Calculated results with some random noise added

- monoclinic HfO2 (P2_1/c), Zr–Sr complex (Zr(Hf)–Sr(Hf)): approximate DFT-HSE06 (2-/1-) double acceptor level above the valence band 0.83 eV